Machine-learning estimates, not calculations

Formula, Functional, Remark, Result
Fm-3m NiSi2(110) on Pnma Ru2Si(010), ML-estimated r2SCAN+rVV10, -, separation work 3.71 J/m^2
CuZn(110)/WB(110) (α-MoB structure) interface, ML-estimated r2SCAN+rVV10, "this method has passed no lab check, and failed one on pairs that react", ideal work of separation (W_sep) 2.94 J/m^2
Pm-3m HoHg(110) on F-43m TmNiSb(110), ML-estimated r2SCAN+rVV10, this method failed a lab check: work of separation, separation work 2.17 J/m^2
Al(111)/Sc5Ge3(10-10) interface, ML-estimated r2SCAN+rVV10, -, separation work 2.38 J/m^2
Ti2GaC(0001)/Mg3Sb2(10-11) interface, ML-estimated r2SCAN+rVV10, this method failed a lab check: work of separation, separation work 2.51 J/m^2
TiAl3(101)/hexagonal MoTe2(0001) interface, ML-estimated r2SCAN+rVV10, this method failed a lab check: work of separation, separation work 0.83 J/m^2
YGe(010)/MnSb(10-10) interface, ML-estimated r2SCAN+rVV10, -, separation work 1.72 J/m^2
MoP2(111)/AgGaTe2(101) interface, ML-estimated r2SCAN+rVV10, this method failed a lab check: work of separation, separation work 0.89 J/m^2